formula; symmetry; case; method; remark; result
Al6F44Ga5Sb5; Ima2, #46; -; ML-r²SCAN + spin-orbit coupling; -; spin-splitting energy ΔE (VB) 0.1 meV
Im-3m Nb(110) on P6/mmm Li3N(10-10); -; -; ML-r²SCAN+rVV10 with HSE06 band edges; this method failed a lab check; p-type SBH 1.9 eV
Li5MnNi4; P4/mmm, #123; -; ML-r²SCAN; -; F_vib including zero-point energy at 298 K 17 meV atom⁻¹
Ca3Cl2H12Ni20O12; P-1, #2; -; ML-r²SCAN + spin-orbit coupling; -; r2SCAN gap with SOC 0.4 eV
C3Ho10Sn4; I4/mmm, #139; -; ML-r²SCAN; -; Fermi velocity vF (rms) 3.6 ×10⁵ m/s
NaO7RbSe2; P-1, #2; -; ML-r²SCAN; -; estimated volume deformation potential of the minimum direct band gap -0.8 eV
SrCaY2Ru; P4/mmm; -; ML-r²SCAN; -; spectral position of the reflectivity minimum 499 nm
BrCuN5Y10; C2/m, #12; -; ML-r²SCAN+rVV10; -; density of states at the Fermi energy 0.44 per eV per atom
GdTaO4; P2/c; V on Ta's site; ML-r²SCAN, against HSE06's band edges; -; deepest defect level measured from the nearest band edge 2.0 eV
BeAlAsS; R3m; -; ML-r²SCAN; -; ionic dielectric constant 2.2
EuMn2P2; I4/mmm, #139; -; ML-r²SCAN; -; bulk modulus B 54 GPa
NbO4Ta; C2/m, #12; -; ML-r²SCAN; -; elastic constant C66 51 GPa